Fm-3m NaF(100) on P3221 SiO2(01-11) | ML-r2SCAN+rVV10 with HSE06 band edges | valence offset (film less substrate): -0.1 eV
Sc3TaAlN3O16 (001) (Pmm2) | an ML model of the study of adsorption in HSE06 (starting from r2SCAN's structures) | adsorption energy of OH by HSE06: 2.2 eV
Ca3PtZn2 (Pnma) | ML-DFT-r2SCAN | shear modulus: 16 GPa
Lu2InS4 (P21/c) | ML-DFT-r2SCAN | hole mass: 2.4 m_e
TiPdSi (F-43m) | ML-DFT-r2SCAN | shear modulus: 64 GPa
Pd(111) on GeO2(110) (rutile structure) | ML-r2SCAN+rVV10 with HSE06 band edges | electron barrier: 0.9 eV
WN on Si(111) | ML-r2SCAN with HSE06 band edges (remark: this method failed a lab check) | electron barrier: 0.3 eV
Zn2ZrGeN4 (P-3m1) | ML-DFT-r2SCAN | predicted band gap: 0.5 eV
TlMg2SbO6 (R-3) | ML-r2SCAN+rVV10 | hole mass: 2.6 m_e
V3Os on amorphous HfO2 | ML-DFT-r2SCAN (remark: a learned potential made the glass) | unrelaxed work of separation: 3.3 J/m²
Sc6Zr2O (C2/m) | ML-DFT-r2SCAN | mean linear thermal expansion at 300 K: 9 ppm/K
F-43m CdS(110) on P4/nmm BaHfN2(001) | ML-r2SCAN+rVV10 with HSE06 band edges | valence offset (film less substrate): -1.5 eV
Al2MoF9 (P-3m1), for T = 300 K | ML-r2SCAN+U | isotopically pure lattice thermal conductivity: 11 W/(m K)
LaY2Ag3F12 (P-6) | ML-DFT-r2SCAN (remark: without LO-TO splitting) | top optical phonon: 445 cm⁻¹
SiBiMgOx glass (Si:Bi:Mg = 61:23:16) | ML-r2SCAN+rVV10 (remark: a learned potential made the glass) | formation energy: -2.6 eV/atom
Al–Ge–Se glass (12 at.% Al, 24 at.% Ge and 64 at.% Se) | ML-r2SCAN+D3 (remark: a learned potential made the glass) | predicted gap without tail states: 1.8 eV